Surrogate-model predictions for materials that may not exist (not first-principles results).

Formula & Space group & Functional & Remark & Result \\
\hline
Sr2ZnF6(01-11) surface & P-3m1 & ML-r2SCAN & - & E_surf 0.51 J/m2 \\
Mn2Cu3Te2Pt9C24O8 & Cmcm & ML-r2SCAN+rVV10 & without LO-TO splitting & top zone-centre optical mode 1815 cm^-1 \\
HfZrC2 & R-3m & ML-r2SCAN & - & intraband plasma frequency 3.51 eV \\
β-Ga2O3/β-Al1.25Ga0.75O3 on β-Al1.5Ga0.5O3(001) & - & an ML model of a dielectric-dependent hybrid+SOC & this method failed a lab check & valence band offset (first layer relative to the second layer) 0.21 eV \\